Estimates, from a fitted model

Columns: ML-estimated linear expansion coefficient [10⁻⁶/K]; ML-estimated bulk modulus K [gigapascals]; ML-estimated thermal conductivity κ [W/(m K)]; ML-estimated Debye temperature Θ_D [K]
Mg1.85Ba0.15Si is 13, 52, 3.90, 510
Er2HgS4 is 7.2, 75, 1.71, 210
hexagonal Ti0.7Zr0.3B1.92 (P6/mmm, No. 191) is 6.7, 240, 97, 1100
MnSi2 is 11, 150, 10.3, 730
Ge136W24 is 11, 120, 11.0, 380
AsCNa3NiO7 is 21, 60, 1.65, 420
Si2Pb is 4.5, 65, 10.5, 260
Zn1.44Cu0.56 is 21, 100, 116, 370
Ho3O10Rb7Zn2 is 17, 57, 1.16, 260
Sr3CdPt0.85Ni0.15O6 is 13, 130, 1.46, 370
Cr3N is 10, 220, 9.0, 590
LaV0.79Nb0.21O4 is 6.6, 100, 3.42, 380
PbS6Si2Sr is 14, 39, 0.78, 250
Nd2Mn2O7 is 9, 180, 3.96, 520
hexagonal Ba0.85Sr0.15Li4 (P63/mmc, No. 194) is 35, 11, 13.8, 200
KCe3ClO9 is 16, 90, 2.45, 350